RbTbCdTe3 in Cmcm was studied in ML-r2SCAN and r2SCAN+rVV10, where its ε∞ equals 6.26.
Within ML-HSE, Ba6MoSeO12 in P-1 is found to have an ε∞ of 3.93.
Within ML-r²SCAN, Sr2Ge3O8 in C2/m is found to have an ε∞ of 3.42.
Ba2SrIrO6 in C2/m was studied in ML-HSE, where its ε∞ equals 4.78.
Ba5ZnAu2O8 in Fdd2 was studied in ML-r²SCAN, where its ε∞ equals 4.84.
Within ML-r²SCAN, Al2CS in C222 is found to have a r2SCAN-calculated ε_inf of 6.17.
CaRe2O8 in P-3 was studied in ML-r²SCAN, where its r2SCAN-calculated ε_inf equals 2.78.
Within ML-r2SCAN+U and HSE06, Pa3Ga4Fe4SbO24 in P-1 is found to have an ε∞ of 5.55.
Within ML-HSE, Be2CdS3 in Cmc21 is found to have an ε∞ of 5.06.
Within ML-r²SCAN, Li3YV2O8 in R3 is found to have a r2SCAN-calculated ε_inf of 3.43.
Li5BiTe in P63/mmc was studied in ML-HSE, where its ε∞ equals 6.86.
Within ML-r2SCAN+U and HSE06, La2Pu3Mg3V2F28 in R-3 is found to have an ε∞ of 2.42.
GaSb3As2O12 in Pmmn was studied in ML-HSE06, on the structure from r2SCAN+U, where its high-frequency dielectric constant (HSE06) equals 3.77.
Within ML-HSE, KTi6Nb3O20 in C2 is found to have an ε∞ of 4.51.
Sc2GeS4 in Cmcm was studied in ML-HSE, where its ε∞ equals 8.6.
Within ML-HSE, ErLa(AsO4)2 in I-4m2 is found to have an ε∞ of 3.24.